ML estimates for real and hypothetical materials

With ML-r2SCAN+rVV10, we obtain for a film of Tl (0001) on BaSO4 (001) (remark: this method failed a lab check) an interfacial work of separation of 0.30 J m-2.
With ML-r2SCAN+rVV10 with HSE06 band edges, we obtain for P-421m BaS3(100) on Pnma SrV2O6(001) a valence-band edge of BaS3 above that of SrV2O6 of 2.65 eV.
With ML-DFT (r2SCAN), we obtain for tetragonal GaRh2Y3 (space group No. 123) an E_f of -0.79 eV/atom.
With ML-hybrid DFT (HSE06), we obtain for the (001) facet of triclinic CdZn4Y3S6O2 (space group No. 2) (from the bulk band edges) an ionisation energy of 4.77 eV.
With ML-r2SCAN+rVV10 with HSE06 band edges, we obtain for P21/c LaTaO4(001) on Pmc21 ScAlN2(010) [wurtzite (10-10)] a valence-band edge of LaTaO4 above that of ScAlN2 of -1.91 eV.
Calculations on the (0001) facet of rhombohedral AsPu2Te4 (space group No. 166) with ML-RPBE yield a H adsorption energy (RPBE) of 0.58 eV.
Calculations on triclinic C18H26Cl2N2 (space group No. 2) with ML-r2SCAN+rVV10 yield an effective mass of a hole (m*h) of 7.7 m_e.
With ML-DFT (r2SCAN), we obtain for MgY in contact with AlN (0001) an interfacial energy per unit area (γ_int) of 1.05 J m-2.
Calculations on VTe2/ZrS3 monolayer with ML-r2SCAN+rVV10 with HSE06 band edges (remark: this method failed a lab check) yield an electron Schottky barrier of 0.27 eV.
Calculations on a-In0.46Zn0.2Sn0.2Hf0.14O1.57 with ML-DFT (r2SCAN) (remark: a learned potential made the glass) yield a static relative permittivity of 16.3.
With ML-r2SCAN+rVV10, we obtain for a-Bi0.4Te0.37Se0.23 (remark: a learned potential made the glass) a Young modulus of 23.4 GPa.
Calculations on Cr/In site exchange in cubic InCr (space group No. 198) (charge: 0) with ML-DFT (r2SCAN) yield an energy cost of swapping two nearby atoms of 1.12 eV.
With ML-DFT (r2SCAN), we obtain for Sr2CaNi2Sn3Pd5 (space group Amm2) an E_f of -0.58 eV/atom.
Calculations on the (011) surface of ThAsTe (space group Immm) with ML-DFT (r2SCAN) yield a r²SCAN adsorption energy of Cl of -1.32 eV.
Calculations on orthorhombic BaH2 (011) covered by cubic Sr3SnO (100) with ML-r2SCAN+rVV10 with HSE06 band edges (remark: this method failed a lab check) yield an electron Schottky barrier of 1.00 eV.
Calculations on orthorhombic K2VO8P2 (space group No. 19) with ML-r2SCAN+U yield a bulk elastic modulus of 36.9 GPa.